# Machine-learning estimates for possibly hypothetical materials

| compound | space group | system | functional | result |
|---|---|---|---|---|
| ScCsTe2 | R-3m | - | ML-r²SCAN | κ_L (avg., isotopically pure, 300 K, r2SCAN-BTE) 2.10 W/(m·K) |
| ZnSb2 | P21/c | - | ML-r²SCAN+rVV10 | κ_L (avg., isotopically pure, 300 K, r2SCAN-BTE) 7.3 W/(m·K) |
| Sb2Se2S | C2/m | for T = 300 K | ML-r²SCAN+rVV10 | isotopically pure lattice thermal conductivity 1.31 W/(m·K) |
| MnGe2S4 | C2/m | for T = 300 K | ML-r²SCAN+rVV10 | isotopically pure lattice thermal conductivity 2.86 W/(m·K) |
| Th2K10Te15Se6 | C2/m | for T = 300 K | ML-r²SCAN+rVV10 | isotopically pure lattice thermal conductivity 0.50 W/(m·K) |
| InLa3S6 | R-3 | - | ML-r²SCAN | κ_L (avg., isotopically pure, 300 K, r2SCAN-BTE) 2.63 W/(m·K) |
| WLaBaRbO6 | F-43m | temperature: 300 | ML-r²SCAN | κ_L (avg., isotopically pure, 300 K, r2SCAN-BTE) 1.79 W/(m·K) |
| ScBa2F7 | P21/c | for T = 300 K | ML-r²SCAN | isotopically pure lattice thermal conductivity 1.21 W/(m·K) |
| In2SbP | I-42d | temperature: 300 | ML-r²SCAN+rVV10 | κ_L (avg., isotopically pure, 300 K, r2SCAN-BTE) 14.7 W/(m·K) |
| Ca2GeO4 | P4122 | - | ML-r²SCAN | κ_L (avg., isotopically pure, 300 K, r2SCAN-BTE) 7.0 W/(m·K) |
| BaGeN2 | P2/c | at 300 K | ML-r²SCAN | isotopically pure lattice thermal conductivity 2.72 W/(m·K) |
| InFeO3 | Pna21 | for T = 300 K | ML-r²SCAN | isotopically pure lattice thermal conductivity 4.4 W/(m·K) |
| SmRbSe2 | R-3m | - | ML-r²SCAN | κ_L (avg., isotopically pure, 300 K, r2SCAN-BTE) 3.11 W/(m·K) |
| GdSc3B4O12 | P-1 | for T = 300 K | ML-r²SCAN | isotopically pure lattice thermal conductivity 5.0 W/(m·K) |
| Zn2CdSe3 | Cc | - | ML-r²SCAN | κ_L (avg., isotopically pure, 300 K, r2SCAN-BTE) 6.4 W/(m·K) |
| C14H18 | P21/c | for T = 300 K | ML-r²SCAN | isotopically pure lattice thermal conductivity 1.82 W/(m·K) |
| LuP3O9 | Cc | for T = 300 K | ML-r²SCAN | isotopically pure lattice thermal conductivity 1.03 W/(m·K) |
| MnSn2GeS4 | I-4 | for T = 300 K | ML-r²SCAN | isotopically pure lattice thermal conductivity 1.01 W/(m·K) |
| BeZn2Te3 | P31 | temperature: 300 | ML-r²SCAN | κ_L (avg., isotopically pure, 300 K, r2SCAN-BTE) 12.5 W/(m·K) |
| Rb2UPuO6 | Fm-3m | at 300 K | ML-r²SCAN | isotopically pure lattice thermal conductivity 5.7 W/(m·K) |
| Pd2Nd3Se8I | C2/c | for T = 300 K | ML-r²SCAN | isotopically pure lattice thermal conductivity 0.84 W/(m·K) |
| CaCu(SeO4)2 | R-3 | at 300 K | ML-r²SCAN+U | isotopically pure lattice thermal conductivity 1.42 W/(m·K) |
| TaLaO4 | P-1 | for T = 300 K | ML-r²SCAN | isotopically pure lattice thermal conductivity 2.63 W/(m·K) |
| TlLaO2 | R-3m | temperature: 300 | ML-r²SCAN | κ_L (avg., isotopically pure, 300 K, r2SCAN-BTE) 2.68 W/(m·K) |